Estimated by a model fitted to DFT

The first-neighbour pair formed by the Ni_i defect and one Cu atom in place of a host Hf atom in monoclinic HfO2 was studied in estimated HSE06, where its fixed-charge binding energy for Cu_Hf(-3) + Ni_i(+1) → Cu_Hf–Ni_i(-2) equals 2.15 eV. The In_Si-Pd_Si pair in silicon was studied in ML-predicted HSE06, where its binding energy of the complex formed via In_Si(0) + Pd_Si(+1) → In_Si–Pd_Si(+1) equals 1.31 eV. The H interstitial [-1] in α-quartz SiO2 was studied in ML-r2SCAN, where its diffusion barrier equals 0.73 eV. One Mo atom in place of a host Y atom paired with the Y vacancy at nearest-neighbour distance in bixbyite Y2O3 was studied in surrogate HSE06, where its binding energy (positive if they attract) (Mo_Y(+1) + v_Y(-3) → Mo_Y–v_Y(-2)) equals 1.14 eV. Within ML-estimated HSE06, Lu on Al's site next to S on O's site in theta-Al2O3 is found to have an energy lowering upon pairing, Lu_Al(0) + S_O(+2) → Lu_Al–S_O(+2) of 0.55 eV. An extra Mn atom between lattice sites in the first coordination shell of Sn on the Al sublattice in 2H-AlN was studied in ML-estimated HSE06 (remark: shallow levels aren't counted), where its +3/+2 level relative to the VBM equals 1.34 eV. Within ML-estimated HSE06, Ga on C's site next to interstitial N in 4H-SiC is found to have a binding energy at E_F = the valence band's top of 1.04 eV. Within ML-estimated HSE06, a complex of the Si_As substitutional defect and N occupying one As site at nearest-neighbour separation in zinc-blende AlAs is found to have an energy lowering upon pairing, N_As(0) + Si_As(-1) → N_As–Si_As(-1) of 0.04 eV.